ML estimates for known or invented materials:

Calculations on K$_{4}$YScV$_{2}$O$_{14}$ (space group P$\bar{3}$, trigonal) with ML-r2SCAN+U and HSE06 yield an ε$_{∞}$ of 2.83.
With ML-HSE06 hybrid DFT, we obtain for Ca$_{2}$Al$_{2}$O$_{5}$ (dicalcium aluminate) (space group Fmmm, orthorhombic) an ε$_{∞}$ of 3.09.
With ML-HSE06 hybrid DFT, we obtain for GeSeS (space group P6$_{3}$, hexagonal) an ε$_{∞}$ of 5.55.
With ML-r2SCAN meta-GGA, we obtain for MnH₉N₃O₁₅ (space group P2₁) an ε$_{∞}$ of 2.60.
Calculations on Co8Ni3O14 (space group I41/a) with ML-HSE06 hybrid DFT yield an ε$_{∞}$ of 5.75.
With ML-HSE06 hybrid DFT, we obtain for TlMnMo$_{2}$O$_{8}$ (space group P$\bar{3}$m1, trigonal) an ε$_{∞}$ of 3.60.
With ML-r2SCAN meta-GGA, we obtain for Bi$_{3}$Mg$_{2}$Sb$_{3}$O$_{14}$ (space group P1, triclinic) an electronic contribution to the dielectric constant from r2SCAN of 4.64.
Calculations on Na$_{5}$TcO$_{6}$ (space group C2/m, monoclinic) with ML-HSE06 hybrid DFT yield an ε$_{∞}$ of 3.83.